# ML estimates for materials that may not exist (not calculations)

When interstitial O in hafnium thorium oxide (Hf3ThO8) (space group I-42m) (growth conditions giving the lowest defect formation energy) is calculated with ML-r2SCAN with HSE06 band edges (remark: further charges may be stable), the formation energy for EF in the middle of the band gap is 0.71 eV.

We ran ML-HSE06 on silver zinc fluoride (Ag6ZnF8) (space group R-3) and found that its high-frequency relative permittivity is 3.25.

When hafnium tungsten silicide (HfWSi6) (space group P4/mmm) is calculated with ML-r2SCAN, the Drude plasma frequency is 3.21 eV.

We ran ML-r2SCAN on scandium aluminum nitride (ScAl3N4) (space group Pmn21) and found that its average electron effective mass is 1.38 mₑ.

We ran ML-r2SCAN on amorphous Ga44Sb11S26Te19 (remark: a learned potential made the glass) and found that its dielectric constant κ (static) is 16.9.

We ran ML-r2SCAN on PtRhSiSr2 (space group R3m) and found that its Drude plasma frequency is 4.09 eV.

When nickel selenate (space group Imma) (at T = 300 K) is calculated with ML-r2SCAN+U, the phonon thermal conductivity of the isotopically pure crystal is 8.8 W/(m·K).

When O7PtRb4Si2 (010) (space group P-1) (from the bulk band edges) is calculated with ML-HSE06, the E_vac − E_VBM is 3.48 eV.

When a ScAl3(111) [Pm-3m] contact to As2SO6(001) [P21212] is calculated with ML-r2SCAN+rVV10 with HSE06 band edges (remark: this method failed a lab check), the electron injection barrier is 2.20 eV.

We ran ML-r2SCAN with hybrid band edges on Ta0.8Zr0.2O2.4 in contact with SiGe (remark: a learned potential made the glass; this method failed a lab check) and found that its electron tunneling barrier is 1.04 eV.

When a (11-21)-oriented surface of erbium silver germanide (ErAgGe) (space group P-62m) is calculated with ML-r2SCAN, the electron work function is 4.02 eV.

We ran ML-r2SCAN on Pb2ThO4 (space group P42/mbc) and found that its compression modulus is 42.7 GPa.

When the LaOBr(001) [P4/nmm]/Cu2HgSiTe4(001) [I-42m] heterointerface is calculated with ML-r2SCAN+rVV10 with HSE06 band edges, the valence band offset ΔEv (positive if lower in Cu2HgSiTe4) is -3.11 eV.

When radium nickel fluoride (RaNi2F6) (space group P-31m) is calculated with ML-r2SCAN+U and HSE06, the high-frequency relative permittivity is 2.24.

When platinum beryllium silicide (Pt3BeSi4) (space group P-1) is calculated with ML-r2SCAN, the formation enthalpy is -0.54 eV atom⁻¹.

When BFeGa3Sb3V24 (space group Pmmm) is calculated with ML-r2SCAN, the formation enthalpy is -0.22 eV atom⁻¹.

When Cs2O6Se2Sr (space group R-3m) is calculated with ML-r2SCAN, the valence-band hole effective mass is 6.7 mₑ.

We ran ML-PBEsol on the (10-1) surface of La2GaTi (space group P21/m) and found that its electron work function is 2.68 eV.

We ran ML-HSE06 on C4MgN6 (space group P42/mnm) and found that its high-frequency relative permittivity is 2.49.

We ran ML-r2SCAN+rVV10 on C28H18Cl6 (space group P-1) and found that its formation enthalpy is -0.02 eV atom⁻¹.

When the β-Al1.5Ga0.5O3–β-In0.25Ga1.75O3 heterointerface on a (010) β-In0.25Ga1.75O3 substrate is calculated with an ML model of a dielectric-dependent hybrid + SOC (remark: this method failed a lab check), the conduction band offset ΔEc (positive if lower in β-Al1.5Ga0.5O3) is -1.58 eV.

We ran ML-r2SCAN+rVV10 on AsSSn3Te (013) (space group P21/m) and found that its surface energy is 0.33 J m-2.

When the Al0.125Ga0.875As–In0.5Al0.5As heterointerface on a (001) In0.1875Al0.8125As substrate is calculated with ML-HSE06 + SOC (remark: this method failed a lab check), the valence band offset ΔEv (positive if lower in In0.5Al0.5As) is 0.18 eV.

We ran ML-r2SCAN on cesium rubidium potassium iodide (CsRb3K2I6) (space group C2/m) and found that its directionally averaged lattice thermal conductivity κl at 300 K for a monoisotopic composition (Peierls–Boltzmann equation, r2SCAN) is 0.49 W/(m·K).